All results below come from a machine-learned surrogate that estimates what the named method would give; none is a calculation or measurement. Some random noise has been added.

In the ML-estimated r2SCAN description of In(101)/Ta-ended TaB2(0001) (aluminium diboride structure) with 1.2e15 H atoms per square centimetre between film and substrate (remark: not checked against measurements), the work of separation (relaxed separated slabs minus the joined interface, per unit area, with the impurity on its preferred side) is 0.8 J/m2.
In the ML-estimated HSE06 description of the first-neighbour pair formed by a single Ni atom replacing Hf and the Au_i defect in hafnon, HfSiO4, the neutral-pair binding energy is 4.1 eV.
We consider ZrN(110) (rock salt structure) covered first with Ti impurities at 3.4e14 cm⁻² and then with Cu(111) (remark: not checked against measurements), for which the ML-estimated r2SCAN relaxed separation work (lower of the values for leaving the impurity on the film or on the substrate) is 2.3 J/m2.
Within the ML-estimated HSE06 approximation, the pair binding energy (neutral charge states, negative if unbound) for the Ta-on-Ge substitution paired with the Pt-on-Ge substitution at nearest-neighbour distance in SiGe, ordered as zinc blende (the real alloy is random) takes the value about 1.0 eV.
Estimated best-site segregation energy (interface minus semiconductor interior) for a single B interstitial at the buried interface of amorphous Tm0.9Zn0.1O1.45-covered Ge(001) (remark: an idealized interface; a learned potential made the glass) (ML-estimated r2SCAN): -6.5 eV.
Estimated binding energy (separated minus paired, all defects neutral) for the Ga_Zn substitutional defect next to the Bi-on-S substitution in ZnS (ML-estimated HSE06): 3.1 eV.
Note that the ML-estimated HSE06 binding energy for a substitutional Ti atom adjacent to an extra Nb atom between lattice sites in Si (Fd-3m) (remark: all defects neutral) is 1.92 eV.
The predicted interfacial dopant segregation energy for the Mn interstitial sitting between the Cd film and the Si(001) surface (remark: an idealized interface), using ML-estimated r2SCAN, is about -0.6 eV.
